At the ML-r²SCAN+rVV10 with HSE06 band edges level, tetragonal Ga2AsP(001) [zincblende (100)]/orthorhombic Ag2SO4(011) shows a valence offset (film less substrate) of 1.98 eV.